Learned estimates of DFT results for possibly hypothetical materials (not simulated directly)

We ran ML-r²SCAN+rVV10 with HSE06 band edges on antisite lithium on the mercury sublattice in GaHg2LiTe4 (space group #121) (under the most favorable growth conditions for the defect) (remark: further charges may be stable) and found that its formation energy (EF = Eg/2) is 0.17 eV.
We ran ML-r2SCAN meta-GGA on Rb2HPO3 (space group #62) and found that its electron effective mass is 1.39 m₀.
When the P-3m1 MgI2(0001)/Pm-3m BaSnO3(110) heterointerface is calculated with ML-r²SCAN+rVV10 with HSE06 band edges, the valence-band offset (film minus the substrate) is 0.90 eV.
We ran ML-HSE06 with spin-orbit coupling where it matters, averaged at 300 K, over all directions on ordered SbTe1.5S7.5 (space group #135) and found that its direction-averaged hole mass from HSE06 is 1.86 m₀.
We ran ML-r2SCAN meta-GGA on ordered Pt3In0.5Al0.5 (space group #225) and found that its plasma frequency ωp is 4.54 eV.
When P-3m1 Tm2O2S(0001) on P63/mmc AgCoO2(0001) is calculated with ML-r²SCAN+rVV10 (remark: this method failed a lab check), the work of separation is 1.02 J/m².
We ran ML-r2SCAN meta-GGA on the interchange of one In atom and one Mn atom in In2Mn3 (space group #194) (charge: 0) and found that its formation energy of a close antisite pair is 0.79 eV.
We ran ML-r²SCAN+rVV10 on V31K32S (space group #215) and found that its formation energy per atom is 0.22 eV/atom.
When ordered CdSiAs0.5P1.5(31-1) (space group #5) is calculated with ML-r2SCAN meta-GGA, the surface energy per unit area is 0.79 J/m².
When a substitutional sulfur impurity at the phosphorus site in Ir2CaP2 (space group #154) (under the most favorable growth conditions for the defect) is calculated with ML-r²SCAN with HSE06 band edges (remark: further charges may be stable), the formation energy (EF = Eg/2) is 1.91 eV.
When glassy HfO2–Nb2O5–ZrO2 (50 mol% HfO2, 19 mol% Nb2O5, 31 mol% ZrO2) is calculated with ML-r²SCAN with HSE06's shift (remark: a learned potential made the glass; this method failed a lab check), the estimated optical band gap (Tauc) is 4.38 eV.
When oxygen vacancy hopping in BeCs2O2 (space group #139) (ion charge: -2, path: the easiest) is calculated with ML-HSE06 on a learned potential's paths, the migration barrier is 0.56 eV.
When Cu(111) on Ti-ended Ti3AlC2(0001) (312 MAX structure) is calculated with ML-r²SCAN+rVV10 (remark: this method failed a lab check), the work of separation is 4.22 J/m².
When Co3Mo3Pd4Rh8 (space group Pmmm) is calculated with ML-r2SCAN meta-GGA, the formation energy per atom is -0.07 eV/atom.
When Ir17RuLa27(-111) (space group #1) is calculated with ML-r2SCAN meta-GGA, the surface energy per unit area is 0.79 J/m².
When V2ZnO6 (space group #2) is calculated with ML-r2SCAN meta-GGA, the optical dielectric constant calculated with r2SCAN is 5.20.
We ran ML-r²SCAN+rVV10 on a Nb(110) coating on B-terminated ZrB2(0001) (aluminium diboride type) (remark: this method failed a lab check) and found that its work of separation is 6.52 J/m².
We ran ML-r2SCAN meta-GGA on amorphous Te78Y22 oxide (remark: a learned potential made the glass) and found that its estimated energy gap including band tails is 2.56 eV.
We ran ML-r²SCAN+rVV10 on glassy Bi2O3–ZnO (63.9 mol% Bi2O3, 36.1 mol% ZnO) (remark: a learned potential made the glass) and found that its ΔE_form is -1.30 eV/atom.
We ran ML-r²SCAN+rVV10 on CaAs2O4 (space group C2) (remark: without LO-TO splitting) and found that its highest optical phonon frequency at Γ is 832 cm^-1.
When glassy Si0.71Y0.23Al0.06O0.81N0.69 is calculated with ML-r²SCAN+rVV10 (remark: a learned potential made the glass), the Young's modulus is 140 GPa.
We ran ML-r²SCAN+rVV10 with HSE06 band edges on the P-43m Cu3NbSe4(110)/P-6m2 GaSe(0001) heterointerface and found that its valence-band offset (film minus the substrate) is 0.73 eV.
When InNaRb2O3(131) (space group #67) is calculated with ML-r²SCAN+U, the ionization potential (IP) is 3.36 eV.
When a MnRu electrode on a-HfO2 is calculated with ML-r2SCAN meta-GGA (remark: a learned potential made the glass), the unrelaxed Wad is 2.15 J/m².